ML-DFT (r2SCAN) gives melt-quenched amorphous Zr17.5Al15.7La3.3O63.5 (remark: a learned potential made the glass) a low-frequency dielectric constant of 18. ML-hybrid DFT (HSE06) predicts that rhombohedral SiV4O12 [R-3] has an estimated band gap Eg of 3.6 eV. ML-DFT (r2SCAN) gives triclinic K8Zr4Ti10TaSiAsO35 [P1] a ΔEf of -3.1 eV atom⁻¹. ML-r2SCAN+rVV10 gives tetragonal NbIr(101) grown on cubic neodymium hexaboride (111) (remark: this method failed a lab check) a W_sep of 3.3 J/m². ML-r2SCAN+rVV10 predicts that monoclinic K4SiGeS6 [C2/m] has an estimated band gap Eg of 2.8 eV. ML-DFT (r2SCAN) predicts that the (101) surface of Fe4C3 [C2/m] has a vacuum work function of 4.7 eV. ML-DFT (r2SCAN) predicts that orthorhombic La3Rh4Sn13 [Fmmm] has a bulk modulus of 84 GPa. ML-r2SCAN+rVV10 with HSE06 band edges predicts that tetragonal copper zinc germanium sulfide (001) grown on cubic germanium(110) has a VBO (Cu2ZnGeS4 − Ge) of -0.7 eV. ML-HSE06 with spin–orbit coupling predicts that monoclinic TlCuFe2Se2S2 [P2] has an electron band mass of 4 mₑ. ML-DFT (r2SCAN) gives the (001) orthorhombic Cs2ZnTiSe4 surface [Fddd] an E_vac − E_VBM of 4.7 eV. ML-hybrid DFT (HSE06) gives N_O in tetragonal ZrO2 [P4/nmm] (remark: further charges may be stable) a (0/+) level relative to the valence band maximum of 2.1 eV. ML-r2SCAN+U predicts that monoclinic ZnPdF4 [Cc] has an electron band mass of 4 mₑ. ML-r2SCAN, quasi-harmonic to first order gives orthorhombic YReCu [Imma] a r²SCAN orientation-averaged coefficient of linear thermal expansion at 300 K of 9 ppm/K. an ML model of a dielectric-dependent hybrid with spin–orbit coupling predicts that the Ba0.5Ca0.5Hf0.25Sn0.75O3–Ba0.5Ca0.5Hf0.75Ge0.25O3 heterointerface (substrate: KTa0.5Nb0.5O3(001)) (remark: this method failed a lab check) has a CBO (Ba0.5Ca0.5Hf0.75Ge0.25O3 − Ba0.5Ca0.5Hf0.25Sn0.75O3) of 1.3 eV. ML-DFT (r2SCAN) predicts that Cr3B4 on β-Ga2O3(001) has a γ_int of 2.3 J/m². an ML model of a dielectric-dependent hybrid with spin–orbit coupling gives BaHf0.25Ti0.75O3/PbTiO3 on YScO3(001) (remark: this method failed a lab check) a CBO (PbTiO3 − BaHf0.25Ti0.75O3) of 0.0 eV. ML-r2SCAN and r2SCAN+rVV10 gives monoclinic GaAlSe3 [Cc] a high-frequency dielectric constant of 6.3. ML-DFT (r2SCAN) predicts that Ba6Bi2Te3O18 [Immm] has a mh* of 1.0 mₑ. ML-DFT (r2SCAN) gives melt-quenched amorphous Y16.4La14.8Al8.8O60 (remark: a learned potential made the glass) an estimated Eg including tail states of 4.0 eV. ML-DFT (r2SCAN) predicts that monoclinic TaNi3Ga2 [C2/m] has a resistivity ρ at 300 K of 56 micro-ohm cm. ML-DFT (r2SCAN) predicts that the (10-1) triclinic KCu15InGa8Al7Te32 surface [P1] has a surface energy σ of 0.4 J/m². ML-DFT (r2SCAN) gives orthorhombic Sr2Rh4La3 [Cmce] an estimated band gap Eg of 0.0 eV. ML-r2SCAN+rVV10 gives the (100) orthorhombic Tb4GaSbS9 surface [Aea2] a surface energy σ of 0.7 J/m². ML-DFT (r2SCAN) predicts that PdAl6Y2O8 [P4/n] (remark: without LO-TO splitting) has a highest-frequency Γ mode without LO–TO splitting of 838 1/cm.